Calculated results with some random noise added

## low quartz (SiO2), F on the O site paired with substitutional Sn on the Si sublattice
approximate HSE06 results
remark: the host may rearrange around F_O(0)
binding energy in the neutral charge state: 2.23 eV

## wurtzite GaN, Ge-on-Ga substitution next to Mn on the Ga sublattice
approximate HSE06 results
binding energy (positive if they attract) (between neutral defects): 2.06 eV

## α-Al2O3 (R-3c), complex of a C atom occupying an O site and Hf in place of one Al atom
approximate HSE06 results
binding energy (positive if they attract) (Fermi level at mid-gap): 1.43 eV

## monoclinic HfO2, complex of S in place of one O atom and S on the O site
approximate HSE06 results
remark: a level of S_O–S_O may be missing
pair binding energy for a Fermi level at the conduction band's bottom: 0.24 eV